compound & space group & method & imaginary part of the interband dielectric function at 1.5 eV \\
\hline
Ce4NiMg3 & Pmm2 & ML-r2SCAN meta-GGA & 25.0 \\
Ni$_5$SiS$_2$ & I4/mmm & ML-r2SCAN+rVV10 & 32.1 \\
LaMgCu$_2$Si$_2$ & P$\bar{3}$m1 & ML-r2SCAN meta-GGA & 13.5 \\
Ti$_2$CoB$_2$ & Cmmm & ML-r2SCAN meta-GGA & 17.4 \\
HfGa$_4$Pt$_7$ & P$\bar{4}$2m & ML-r2SCAN meta-GGA & 27.0 \\
Ba$_2$Si$_3$Al$_6$ & P$\bar{6}$2m & ML-r2SCAN meta-GGA & 23.7 \\
Ca$_6$Mg$_3$In$_2$Cu$_3$Mo$_2$Au$_2$ & P3m1 & ML-r2SCAN meta-GGA & 24.9 \\
Zr$_2$Co$_2$Ga & C2/c & ML-r2SCAN meta-GGA & 32.0 \\
MnRh$_7$Si$_2$ & I4/mmm & ML-r2SCAN meta-GGA & 34.6 \\
Sr$_6$PtAg$_2$ & P$\bar{6}$2m & ML-r2SCAN meta-GGA & 17.3 \\
LaCoPt2 & P4/mmm & ML-r2SCAN meta-GGA & 24.3 \\
NbPt$_5$Al$_2$ & I4/mmm & ML-r2SCAN meta-GGA & 24.0 \\
SnYTi$_2$P$_2$ & I4mm & ML-r2SCAN meta-GGA & 19.5 \\
BaCa2Zn4 & Immm & ML-r2SCAN meta-GGA & 16.2 \\
Y$_2$Ga$_3$Al$_5$ & P$\bar{4}$m2 & ML-r2SCAN meta-GGA & 35.4 \\
YSc4Ag3S7 & I4/m & ML-r2SCAN+rVV10 & 4.54 \\